# Machine-learning estimates for possibly hypothetical materials (not calculations)

Q: What does ML-HSE06 hybrid DFT give for an Al<sub>Mg</sub> center in MgSe (magnesium selenide) (Fm-3m, cubic) (remark: further charges may be stable)?
A: The transition level above valence band (+1/0) is 2.5 eV.